Estimates, from a fitted model

For each compound: ML-estimated incompressibility [gigapascals]; ML-estimated formation energy [eV/atom]; ML-estimated Debye temperature [K]; ML-estimated room-temperature thermal conductivity [W/(m K)]; ML-estimated melting point [kelvin]
Yb2CoS2O14W1.4Te0.6 is 72 -2.2 329 2.46 1300
RuO(TaO₄) is 165 -2.1 438 6.0 1600
Si2AgPF14 is 17.9 -2.9 225 1.05 400
LaFePO0.93F0.07 is 98 -2.1 361 3.57 1800
ScB₂Os₃ is 297 -0.39 387 15.7 2500
NaIn(GeS3)2 is 28.7 -0.72 240 1.44 1000
TaSI₃ is 15.3 -0.64 120 0.76 770
R-3m NaTaP₂ is 64 -0.66 296 5.6 1500
Sr₂Na₂O₅ is 60 -2.0 388 2.09 1300
P4/mmm CeRhAl5 is 101 -0.65 416 28.2 1700
CeDy₁₁Al₂S₂₁ is 81 -2.2 293 1.06 1700
Na3La2Ti2Sb3O16 is 116 -2.6 492 1.85 1700
Pr2Y2WO9 is 140 -3.4 426 1.32 2200
SrRhO is 118 -1.8 329 13.0 1900
In₀.₉₈Sb₀.₀₂Se is 32.5 -0.59 174 3.73 1100
CuSi is 119 -0.04 431 46.2 940